About these data: all values are estimated by a machine-learned model of the named method and are neither calculated nor measured. Some random noise has been added.

This section concerns bismuth substituting for Si in the interfacial region of Al (fcc)/SiGe(110) (remark: an idealized interface), whose segregation energy (negative when the best interface site is more stable than a site inside the semiconductor) in ML-r²SCAN is -1.22 eV.
The value we adopt for the ML-r²SCAN segregation energy per dopant atom of aluminum on a host lattice site at the interface between TiGe$_{2}$ (C54) and Ge(111) (remark: an idealized interface) is -0.4 eV.
Going by ML-r²SCAN, the solute segregation energy (energy with the dopant at its preferred interface site less that with it in the semiconductor) for chlorine at an interstitial site at the SiGe(100) face beneath a layer of amorphous Al$_{0.9}$Mg$_{0.1}$O$_{1.45}$ (remark: an idealized interface; a learned potential made the glass) should be -3.40 eV.
Note on amorphous Ho$_{0.7}$Si$_{0.3}$O$_{1.41}$N$_{0.16}$ on Ge(100) with an interstitial boron atom at the interface (remark: an idealized interface; a learned potential made the glass): segregation energy (dopant energy at the best interface site minus that inside the semiconductor) with ML-r²SCAN is -3.5 eV.
System: one vanadium atom in an interstitial position in the interfacial region of amorphous Si$_{0.6}$Ca$_{0.4}$O$_{1.16}$N$_{0.29}$/SiGe(100) (remark: an idealized interface; a learned potential made the glass); functional: ML-r²SCAN; dopant segregation energy (best interface site relative to the semiconductor interior, negative if the interface is preferred): -1.5 eV.
As for a substitutional bismuth atom at the interface that SiGe(100) forms with Cr$_{3}$Si (A15) (remark: an idealized interface), the dopant segregation energy with ML-r²SCAN comes out at -1.1 eV.
What does ML-r²SCAN give for the segregation energy per atom (most stable interface position minus a position inside the semiconductor) of Cr on SiGe(110) with the tin-on-Si substitution at the interface (remark: an idealized interface)? 0.0 eV.
